# Values estimated by a neural network for known or invented materials (not calculations)

Calculations on Ru3Ta on amorphous HfSiO4 with 7 O/nm² between them with ML-r²SCAN (remark: a learned potential made the glass) yield an unrelaxed work of separation of 1.4 J m-2.

Calculations on ZrO₂ with a crystalline Ru₃Cd metal gate, with 2 O/nm² at the interface with ML-r²SCAN (remark: a learned potential made the glass) yield an unrelaxed work of separation of 2.0 J m-2.

Calculations on HfO₂ with a CrNb metal gate with ML-r²SCAN (remark: a learned potential made the glass) yield an unrelaxed work of separation of 3.0 J m-2.

Calculations on ZrO₂ with a crystalline TaW metal gate, with 7 O/nm² at the interface with ML-r²SCAN (remark: a learned potential made the glass) yield an unrelaxed work of separation of 3.0 J m-2.

Calculations on HfO₂ with a CdTi metal gate with ML-r²SCAN (remark: a learned potential made the glass) yield an unrelaxed work of separation of 2.1 J m-2.

With ML-r²SCAN, we obtain for crystalline HfNbN2 on amorphous HfSiO4 (remark: a learned potential made the glass) an unrelaxed work of separation of 0.7 J m-2.

Calculations on SiO₂ with a Mo₃Ir metal gate with ML-r²SCAN (remark: a learned potential made the glass) yield an unrelaxed work of separation of 1.6 J m-2.

Calculations on HfNi on amorphous SiO2 with ML-r²SCAN (remark: a learned potential made the glass) yield an unrelaxed work of separation of 2.3 J m-2.

With ML-r²SCAN, we obtain for HfO₂ with a MgCo metal gate (remark: a learned potential made the glass) an unrelaxed work of separation of 1.9 J m-2.

Calculations on Al₂O₃ with a Zr₃Ni metal gate, with 4.5 O/nm² at the interface with ML-r²SCAN (remark: a learned potential made the glass) yield an unrelaxed work of separation of 3.0 J m-2.

Calculations on crystalline VCaN2 on amorphous Al2O3 with ML-r²SCAN (remark: a learned potential made the glass) yield an unrelaxed work of separation of 1.8 J m-2.

With ML-r²SCAN, we obtain for Al₂O₃ with a MnRu metal gate, with 7 O/nm² at the interface (remark: a learned potential made the glass) an unrelaxed work of separation of 1.7 J m-2.

With ML-r²SCAN, we obtain for crystalline Ta3CoN4 on amorphous ZrO2 with 4.5 O/nm² between them (remark: a learned potential made the glass) an unrelaxed work of separation of 4.5 J m-2.

Calculations on ZrO₂ with a NiNb metal gate with ML-r²SCAN (remark: a learned potential made the glass) yield an unrelaxed work of separation of 3.0 J m-2.

Calculations on HfO₂ with a Zn₃W metal gate with ML-r²SCAN (remark: a learned potential made the glass) yield an unrelaxed work of separation of 1.1 J m-2.

Calculations on HfSiO₄ with a BaSi metal gate with ML-r²SCAN (remark: a learned potential made the glass) yield an unrelaxed work of separation of 2.0 J m-2.

Calculations on ZrO₂ with a crystalline Ti metal gate, with 7 O/nm² at the interface with ML-r²SCAN (remark: a learned potential made the glass) yield an unrelaxed work of separation of 4.1 J m-2.

With ML-r²SCAN, we obtain for SiO₂ with a Ru₃Ta metal gate (remark: a learned potential made the glass) an unrelaxed work of separation of 1.2 J m-2.

Calculations on Al₂O₃ with a crystalline MoAlC₂ metal gate, with 2 O/nm² at the interface with ML-r²SCAN (remark: a learned potential made the glass) yield an unrelaxed work of separation of 2.4 J m-2.

With ML-r²SCAN, we obtain for crystalline W3Nb on amorphous HfO2 (remark: a learned potential made the glass) an unrelaxed work of separation of 3.1 J m-2.

With ML-r²SCAN, we obtain for Cd3Lu on amorphous HfO2 with 4.5 O/nm² between them (remark: a learned potential made the glass) an unrelaxed work of separation of 3.8 J m-2.

Calculations on HfO₂ with a largely disordered Tl₃Hf metal gate with ML-r²SCAN (remark: a learned potential made the glass) yield an unrelaxed work of separation of 1.6 J m-2.

With ML-r²SCAN, we obtain for ZrO₂ with a Cr₃Tc metal gate (remark: a learned potential made the glass) an unrelaxed work of separation of 3.2 J m-2.

Calculations on ZrO₂ with a CuSr metal gate with ML-r²SCAN (remark: a learned potential made the glass) yield an unrelaxed work of separation of 2.6 J m-2.